Surrogate-model predictions

- trigonal AgScSe<sub>2</sub> (10-10) covered by face-centered cubic Ag (100): ML-estimated r2SCAN+rVV10 (remark: this method failed a lab check: work of separation) work of separation W<sub>sep</sub> 1.13 J/m²
- cubic AlSb (110) covered by CsCl-type YbIn (111): ML-estimated r2SCAN+rVV10 (remark: this method failed a lab check: work of separation) work of separation W<sub>sep</sub> 1.44 J/m²
- cubic ZrB<sub>12</sub> (111) covered by hexagonal Zn (0001): ML-estimated r2SCAN+rVV10 work of separation W<sub>sep</sub> 2.43 J/m²
- tetragonal BaNb<sub>7</sub>O<sub>9</sub> (001) covered by cubic Fe (110): ML-estimated r2SCAN+rVV10 work of separation W<sub>sep</sub> 1.93 J/m²
- P6/mmm SrPd5(0001) on Fm-3m Cu(100): ML-estimated r2SCAN+rVV10 work of separation W<sub>sep</sub> 3.63 J/m²
- cubic AuZn (100) covered by rock-salt TbAs (100): ML-estimated r2SCAN+rVV10 work of separation W<sub>sep</sub> 1.55 J/m²
- monoclinic TaON (100) covered by NaCl-type LuN (100): ML-estimated r2SCAN+rVV10 work of separation W<sub>sep</sub> 1.45 J/m²
- C2/m CoGe(001) on Pm-3m HfRu(100): ML-estimated r2SCAN+rVV10 work of separation W<sub>sep</sub> 4.76 J/m²
- hexagonal NiSb (0001) covered by WC-type ZrTe (10-11): ML-estimated r2SCAN+rVV10 work of separation W<sub>sep</sub> 3.06 J/m²
- rhombohedral GaF<sub>3</sub> (10-14) covered by cubic RuGe (110): ML-estimated r2SCAN+rVV10 work of separation W<sub>sep</sub> 0.74 J/m²
- rhombohedral PrAlO<sub>3</sub> (10-14) covered by cubic CoSi<sub>2</sub> (110): ML-estimated r2SCAN+rVV10 (remark: this method failed a lab check: work of separation) work of separation W<sub>sep</sub> 1.51 J/m²
- hexagonal PbI<sub>2</sub> (0001) covered by hexagonal MoS<sub>2</sub> (0001): ML-estimated r2SCAN+rVV10 work of separation W<sub>sep</sub> 0.22 J/m²